Estimated by a model fitted to DFT

According to surrogate r2SCAN, vacancy-assisted diffusion of substitutional oxygen on silicon sites in 4H-silicon carbide (P63mc, No. 186) (1+ charge state) has a migration barrier of 7.1 eV.
At the ML-estimated HSE06 level, a nearest-neighbor Co(i)–P(Ce) pair in fluorite ceria shows a binding energy (positive if they attract) (P_Ce(+1) + Co_i(+2) → P_Ce–Co_i(+3)) of 0.79 eV.
At the ML-predicted HSE06 level, a nearest-neighbor S(As)–Mn(In) pair in CuAu-type GaInAs2 (an ordered alloy) shows a binding energy (positive if they attract) (Mn_In(-1) + S_As(+1) → Mn_In–S_As(0)) of 0.54 eV.
At the estimated HSE06 level, Si on Ti's site next to interstitial Ni in anatase TiO2 (I41/amd) shows a binding energy (positive if they attract) (Si_Ti(0) + Ni_i(+2) → Si_Ti–Ni_i(+2)) of 0.38 eV.
According to estimated HSE06, As on In's site next to Ti on In's site in bixbyite In2O3 (Ia-3) (remark: shallow levels aren't counted) has a transition level above valence band (+3/+1) of 2 eV.
According to ML-HSE06, Ge migration by the interstitial mechanism in Y3Al5O12 (Ia-3d) (garnet, charge +4) has a migration barrier of 1.44 eV.
According to ML-estimated HSE06, Sn on Al's site next to interstitial K in wurtzite AlN (P63mc) has a binding energy (positive if they attract) (Sn_Al(-1) + K_i(-1) → Sn_Al–K_i(-2)) of 1.15 eV.
At the ML-predicted r2SCAN level, vacancy-assisted diffusion of substitutional zirconium on rhodium sites in fcc rhodium (Fm-3m, No. 225) shows a migration barrier of 1.95 eV.
At the ML-estimated HSE06 level, O on N's site next to interstitial Mn in wurtzite GaN (P63mc) shows a binding energy (positive if they attract) (between neutral defects) of 0.26 eV.
At the estimated HSE06 level, a nearest-neighbor La(Si)–Fe(Si) pair in hafnon (hafnium silicate) shows a binding energy (positive if they attract) (Fermi level at the conduction band's bottom) of -0.51 eV.
According to ML-estimated HSE06, a nearest-neighbor V(In)–S(O) pair in IGZO (P2/m, No. 10) (an ordered alloy) has a binding energy (positive if they attract) (between neutral defects) of 3.71 eV.
According to estimated HSE06, Fe migration by the vacancy mechanism in Al2O3 (R-3c) (corundum, on Al's site, paired with a vacancy of Al, charge -1) has a migration barrier of 2.68 eV.